cubic CuSbSc (space group F-43m)
functional: ML-r2SCAN
phonon-limited resistivity at 300 K: 27.2 μΩ cm

monoclinic Bi<sub>14</sub>La<sub>8</sub>Pt<sub>8</sub>Sr (space group C2/m)
functional: ML-r2SCAN
phonon-limited resistivity at 300 K: 98 μΩ cm

orthorhombic MoNiPt (space group Imm2)
functional: ML-PBEsol
phonon-limited resistivity at 300 K: 14.9 μΩ cm

monoclinic GeSe<sub>5</sub>Y<sub>5</sub> (space group C2/m)
functional: ML-r2SCAN
phonon-limited resistivity at 300 K: 31.3 μΩ cm

Au2AgGa (space group P1)
functional: ML-PBEsol
phonon-limited resistivity at 300 K: 15.1 μΩ cm

Mg2Pa5Ta5C12 (space group Cmmm)
functional: ML-PBEsol
phonon-limited resistivity at 300 K: 63 μΩ cm

Li3Ge (space group P63/mmc)
functional: ML-PBEsol
phonon-limited resistivity at 300 K: 27.4 μΩ cm

tetragonal CuNdZn<sub>3</sub> (space group I4mm)
functional: ML-r2SCAN
phonon-limited resistivity at 300 K: 24.8 μΩ cm

LaCd (space group Pm-3m)
functional: ML-r2SCAN
phonon-limited resistivity at 300 K: 53 μΩ cm

Mg2AlCdGe2Pt15 (space group C2/m)
functional: ML-r2SCAN
phonon-limited resistivity at 300 K: 30.2 μΩ cm

cubic Co<sub>2</sub>Fe<sub>6</sub>Mn (space group F-43m)
functional: ML-PBEsol
phonon-limited resistivity at 300 K: 11.9 μΩ cm

CuZn2 (space group R-3c)
functional: ML-r2SCAN
phonon-limited resistivity at 300 K: 5.4 μΩ cm